Machine-learning estimates, not calculations

surrogate r²SCAN+rVV10 gives a tetragonal Cu<sub>2</sub>HgSiTe<sub>4</sub>(110)/half-Heusler niobium iron antimonide (110) stack a work of separation of 1.9 J/m².

surrogate r²SCAN+rVV10 predicts that a monoclinic Pt<sub>6</sub>Si<sub>5</sub>(001)/hexagonal manganese antimonide (10-11) stack has a work of separation of 2.4 J/m².

surrogate r²SCAN+rVV10 gives Cmcm TiSi2(021) on Pm-3m FeNi3(110) a work of separation of 4.3 J/m².

surrogate r²SCAN+rVV10 predicts that a body-centered tetragonal indium(110)/hexagonal niobium nitride (10-10) stack has a work of separation of 1.2 J/m².

surrogate r²SCAN+rVV10 predicts that a body-centered tetragonal indium(110)/cubic LaNi<sub>2</sub>(100) stack has a work of separation of 2.4 J/m².

surrogate r²SCAN+rVV10 predicts that a hexagonal La<sub>10</sub>Si<sub>8</sub>O<sub>3</sub>(10-10)/monoclinic niobium diantimonide (10-1) stack has a work of separation of 1.7 J/m².

surrogate r²SCAN+rVV10 predicts that a tetragonal Ti<sub>5</sub>Se<sub>4</sub>(100)/cubic silicon(111) stack (remark: this method failed a lab check: work of separation) has a work of separation of 1.4 J/m².

surrogate r²SCAN+rVV10 gives an orthorhombic antiperovskite Sr<sub>3</sub>SiO(100)/cubic zirconia(110) stack a work of separation of 1 J/m².

surrogate r²SCAN+rVV10 gives an orthorhombic BaPdS<sub>2</sub>(110)/β-Ag<sub>2</sub>MoO<sub>4</sub>(111) stack a work of separation of 1 J/m².

surrogate r²SCAN+rVV10 gives a bcc niobium(111)/rhombohedral KYS<sub>2</sub>(0001) stack (remark: this method failed a lab check: work of separation) a work of separation of 0.3 J/m².

surrogate r²SCAN+rVV10 predicts that a cubic SrHg(110)/rock-salt holmium arsenide (100) stack has a work of separation of 1.2 J/m².

surrogate r²SCAN+rVV10 predicts that a hexagonal nickel arsenide (10-10)/rhombohedral bismuth selenide (0001) stack (remark: this method failed a lab check: work of separation) has a work of separation of 0.3 J/m².

surrogate r²SCAN+rVV10 gives a C15 YRh<sub>2</sub>(100)/rhombohedral cadmium cyanamide (01-12) stack (remark: this method failed a lab check: work of separation) a work of separation of 1.6 J/m².

surrogate r²SCAN+rVV10 predicts that a tetragonal AgLaOS(001)/rhombohedral Ba<sub>3</sub>As<sub>2</sub>O<sub>8</sub>(0001) stack has a work of separation of 0.8 J/m².

surrogate r²SCAN+rVV10 predicts that chromium(110)/Sn-terminated strontium stannate (010) (remark: this method failed a lab check: a work of adhesion's change between two substrates) has a work of separation of 3.1 J/m².

surrogate r²SCAN+rVV10 gives a hexagonal NbAu<sub>2</sub>(10-10)/orthorhombic hafnium disilicide (021) stack a work of separation of 3.6 J/m².

surrogate r²SCAN+rVV10 predicts that a D03 triiron aluminide (111)/rhombohedral RbTmO<sub>2</sub>(0001) stack (remark: this method failed a lab check: work of separation) has a work of separation of 0.4 J/m².

surrogate r²SCAN+rVV10 gives a cubic rhodium silicide (100)/fcc palladium(110) stack a work of separation of 3.6 J/m².

surrogate r²SCAN+rVV10 predicts that a fcc aluminum(100)/cubic iron(100) stack has a work of separation of 5 J/m².

surrogate r²SCAN+rVV10 gives a bcc radium(100)/hexagonal hafnium diboride (11-20) stack a work of separation of 2 J/m².

surrogate r²SCAN+rVV10 predicts that a cubic indium phosphide (100)/tetragonal Ba<sub>3</sub>In<sub>2</sub>O<sub>6</sub>(001) stack has a work of separation of 0.9 J/m².

surrogate r²SCAN+rVV10 gives R-3m Sb(0001) on Pmmn TaNi3(001) a work of separation of 2.3 J/m².

surrogate r²SCAN+rVV10 gives Pm-3n W(111) on P6/mmm YbSi2(11-20) a work of separation of 4.4 J/m².

surrogate r²SCAN+rVV10 gives Sc(0001) on ZrO2(110) (polar orthorhombic hafnia structure) (remark: this method failed a lab check: a work of adhesion's change between two substrates) a work of separation of 2.4 J/m².

surrogate r²SCAN+rVV10 predicts that a chalcopyrite copper aluminum ditelluride (110)/cubic cadmium sulfide (110) stack has a work of separation of 1.2 J/m².

surrogate r²SCAN+rVV10 gives aluminum(111)/titanium monoboride (101) (remark: this method has passed no lab check, and failed one on pairs that react) a work of separation of 3 J/m².

surrogate r²SCAN+rVV10 predicts that an orthorhombic SrNbO<sub>3</sub>(010)/cubic yttrium phosphide (100) stack has a work of separation of 2 J/m².

surrogate r²SCAN+rVV10 predicts that a trigonal silver subfluoride (01-11)/hcp thallium(10-10) stack has a work of separation of 1.1 J/m².

surrogate r²SCAN+rVV10 gives a tetragonal cobalt distannide (110)/grossite calcium dialuminate (100) stack (remark: this method failed a lab check: work of separation) a work of separation of 0.7 J/m².

surrogate r²SCAN+rVV10 predicts that a tetragonal tungsten disilicide (110)/tetragonal potassium tetrachloroplatinate (100) stack (remark: this method failed a lab check: work of separation) has a work of separation of 0.5 J/m².

surrogate r²SCAN+rVV10 predicts that an α-Ga(111)/cubic magnesium stannide (111) stack (remark: this method failed a lab check: work of separation) has a work of separation of 1.1 J/m².

surrogate r²SCAN+rVV10 gives C2/m Pt3Si(11-1) on Fm-3m Co2FeAl(110) a work of separation of 4 J/m².